Within ML-r2SCAN+rVV10 with HSE06 band edges, AlTi4N3(0001) deposited on hexagonal MoS2(0001) (remark: this method failed a lab check) is found to have an electron barrier of 0.58 eV.

A Na interstitial defect in indium oxide In2O3 (Ia-3) was studied in ML-HSE06 (remark: further charges may be stable), where its transition level above valence band (+1/0) equals 2.56 eV.

the cesium nickel selenide CsNi2Se3 (P-3m1) was studied in ML-r2SCAN+rVV10, where its energy of formation equals -0.67 eV per atom.

K dissolved in Ti at 800 K was studied in ML-r²SCAN, where its free energy of segregation to grain boundaries equals -0.49 eV.

Within ML-r2SCAN+rVV10, an YGa2(0001)/rhombohedral LaInO3(11-20) junction (remark: this method failed a lab check) is found to have a work of separation of 3.04 J/m².

Within ML-r2SCAN+rVV10, Fd-3m NdMg2(100) on P63/mmc MoSe2(0001) (remark: this method failed a lab check) is found to have a work of separation of 0.96 J/m².

Pt on V's site in CaV2O6 (C2/m) (in the growth that favours it most) was studied in ML-r2SCAN with HSE06 band edges (remark: further charges may be stable), where its formation energy with Fermi level in mid gap equals 2.90 eV.

Within ML-r2SCAN+U, the ruthenium manganese chromium oxide RuMnCrO4 (Pnn2) (T = 300 K) is found to have an isotopically pure lattice thermal conductivity of 12.8 W/(m K).

The (001) surface of Tb2GaN3 (C2/c) (from the bulk band edges) was studied in ML-HSE06 (remark: 4f levels left out), where its ionization potential equals 4.91 eV.

the ordered Al2Si1.5Ge3.5MoPt6 (104) surface (P4/mmm) was studied in ML-GGA-PBEsol, where its work function equals 4.80 eV.

Ba3Mg2V6Ga5Sn3 (I4/mmm) was studied in ML-r²SCAN, where its plasma frequency equals 1.81 eV.

Within ML-r2SCAN on a learned potential's paths, Si migration by the vacancy mechanism in YSi2 (P6222) (path: the easiest) is found to have a migration barrier of 0.29 eV.

the MoPt2Si3/β-Ga2O3(100) interface was studied in ML-r2SCAN with HSE06 band edges (remark: this method failed a lab check), where its electron barrier equals 0.40 eV.

YRh2 on Si(001), with segregated Ge was studied in ML-r2SCAN with HSE06 band edges (remark: this method failed a lab check), where its electron barrier equals 0.47 eV.

non-crystalline As-Sn-S (23 at.% Sn and 22 at.% S, balance As) was studied in ML-r2SCAN+rVV10 (remark: a learned potential made the glass), where its Young's modulus equals 34.4 GPa.

Within ML-r2SCAN+rVV10, the silver mercury tin telluride Ag2HgSnTe4 (I-42m) is found to have an energy of formation of -0.13 eV per atom.